All results below come from a machine-learned surrogate that estimates what the named method would give; none is a calculation or measurement. Some random noise has been added.

Result for Sc-ended aluminium diboride-type ScB2(0001) covered first with 1.1e15 N atoms per square centimetre and then with Sn(100) (remark: not checked against measurements), ML-estimated r2SCAN level, relaxed separation work: about 2.10 J/m².
For Sb(0001)/CoSi2(110) (fluorite structure) with Mg at 4.2 atoms per nm² between film and substrate (remark: not checked against measurements), ML-estimated r2SCAN gives the relaxed film-substrate work of separation as about 1.1 J/m².
If ML-estimated r2SCAN is used for Ru(0001) deposited over 6.4e14 F atoms per square centimetre on lithium niobate-type LiTaO3(10-10) (remark: not checked against measurements), the resulting relaxed work of separation is about 1.4 J/m2.
If you need the relaxed separation work (lower of the values for leaving the impurity on the film or on the substrate) for a film of Co(0001) on baddeleyite-type ZrO2(001) with S at a coverage of 0.47 ML at the interface (remark: not checked against measurements), ML-estimated r2SCAN gives 0.1 J/m2.
The ML-estimated r2SCAN work of separation (relaxed separated slabs minus the joined interface, per unit area, with the impurity on its preferred side) for wurtzite-type GaN(11-20) coated with Sb(0001), with H at a coverage of 1/4 ML at the boundary (remark: not checked against measurements) is 0.40 J/m2.
Result for CuPd(110) on RuO2(100) (rutile structure) with a sheet density of 1.3e15 C atoms per cm² trapped beneath the film (remark: this method has passed no lab check, and failed one on pairs that react), ML-estimated r2SCAN+rVV10 level, relaxed work of separation (impurity left on the energetically preferred surface): about 1.0 J/m².
The ML-estimated r2SCAN+rVV10 value of the relaxed film-substrate work of separation for Rh(001)/PtCoO2(01-12) (delafossite structure) with a sheet density of 5.8e14 F atoms per cm² between film and substrate (remark: this method has passed no lab check, and failed one on pairs that react) is 1.7 J/m2.
Evaluating the work of separation (relaxed, with the impurity staying on whichever surface gives the lower energy) for PtCoO2(11-20) (delafossite structure) coated with Pt(001), with C at 5.8 atoms per nm² at the boundary (remark: not checked against measurements) with ML-estimated r2SCAN gives 1.7 J/m².
The ML-estimated r2SCAN number for the relaxed work of separation of Pd2Si(11-21) (Fe2P structure) covered first with C at a dose of 3.8e14 cm^-2 and then with Ir(111) (remark: not checked against measurements) is 2.6 J/m².
